Estimates for ideal, clean interfaces

film of Ru₂B₃(101̄2) on Be(0001) by estimated r2SCAN+rVV10 → work of separation 3.75 J/m^2
P213 RhSi(100) on P4/mmm PdHg(101) by estimated r2SCAN+rVV10 → work of separation 2.47 J/m^2
film of Bi(011̄2) on PdCoO₂(011̄2) by estimated r2SCAN+rVV10 → work of separation 1.01 J/m^2
film of TaSi₂(101̄1) on MgAg(110) by estimated r2SCAN+rVV10 → work of separation 2.26 J/m^2
film of VB(010) on TiAl(001) by estimated r2SCAN+rVV10 → work of separation 5.54 J/m^2
film of NiAs(101̄0) on TaB₂(101̄1) by estimated r2SCAN+rVV10 → work of separation 1.69 J/m^2
film of RuTe₂(100) on LaBr₃(112̄0) by estimated r2SCAN+rVV10 → work of separation 0.53 J/m^2
film of Rh(110) on YSi(001) by estimated r2SCAN+rVV10 → work of separation 4.25 J/m^2
Pa-3 PdSb2(100) on P4/mmm CuAu(001) by estimated r2SCAN+rVV10 → work of separation 2.28 J/m^2
film of Cu₃Al(001) on MgCl₂(0001) by estimated r2SCAN+rVV10 (remark: this method failed a lab check: work of separation) → work of separation 0.25 J/m^2
film of Co₂Al₉(001) on Cs(100) by estimated r2SCAN+rVV10 → work of separation 0.85 J/m^2
Pm-3m TmTl(110) on Pm-3m Sr3SnO(110) by estimated r2SCAN+rVV10 → work of separation 1.15 J/m^2
film of Ni₂In₃(011̄1) on WSi₂(101) by estimated r2SCAN+rVV10 → work of separation 2.13 J/m^2
Pnma SrCaSi(001) on C2/c LaNbO4(010) by estimated r2SCAN+rVV10 → work of separation 0.74 J/m^2
film of Ir(100) on Pt₃Te₄(0001) by estimated r2SCAN+rVV10 → work of separation 2.52 J/m^2
film of BaMoO₃(100) on VB₂(101̄2) by estimated r2SCAN+rVV10 → work of separation 3.86 J/m^2
film of TaN(101̄0) (P6̄m2) on NiSi(111) by estimated r2SCAN+rVV10 → work of separation 2.2 J/m^2
film of MgGeN₂(010) on LaFeO₃(100) by estimated r2SCAN+rVV10 → work of separation 1.71 J/m^2
film of TbMg(100) on Zr₃Te(100) by estimated r2SCAN+rVV10 → work of separation 2.38 J/m^2
film of Cu₃Au(111) on Sc₂Si₂O₇(110) by estimated r2SCAN+rVV10 (remark: this method failed a lab check: work of separation) → work of separation 0.82 J/m^2
film of V₂AlC(0001) on SrBi₂O₄(100) by estimated r2SCAN+rVV10 (remark: this method failed a lab check: work of separation) → work of separation 1.78 J/m^2
I-42d SiO2(101) on P-3m1 MgBr2(0001) by estimated r2SCAN+rVV10 → work of separation 0.6 J/m^2
Ta₃N₅(110) (pseudobrookite type)/Au(001) interface by estimated r2SCAN+rVV10 (remark: this method failed its lab check) → work of separation 1.11 J/m^2
film of CrO₂(110) on V₃B₄(001) by estimated r2SCAN+rVV10 → work of separation 3.61 J/m^2
film of rock-salt NbN(100) on ThRh₃(100) by estimated r2SCAN+rVV10 → work of separation 3.72 J/m^2
PbWO₄(001) (scheelite type)/Ti(0001) interface by estimated r2SCAN+rVV10 (remark: this method failed a lab check: a work of adhesion's change between two substrates) → work of separation 3.11 J/m^2
film of CoAl(111) on YF₃(101) by estimated r2SCAN+rVV10 (remark: this method failed a lab check: work of separation) → work of separation 0.84 J/m^2
film of Au(100) on LaCuOSe(102) by estimated r2SCAN+rVV10 (remark: this method failed a lab check: work of separation) → work of separation 1.13 J/m^2
Li₃PO₄(110) (lithiophosphate type)/Y(0001) interface by estimated r2SCAN+rVV10 (remark: this method failed a lab check: a work of adhesion's change between two substrates) → work of separation 0.79 J/m^2
NbC(001) (rock salt type)/V(110) interface by estimated r2SCAN+rVV10 (remark: this method has passed no lab check, and failed one on pairs that react) → work of separation 4.36 J/m^2
I-43d Y2C3(100) on Pm-3m ZrRh3(100) by estimated r2SCAN+rVV10 → work of separation 3.37 J/m^2
film of MgIn₂S₄(100) on ZnSe(100) by estimated r2SCAN+rVV10 → work of separation 1.47 J/m^2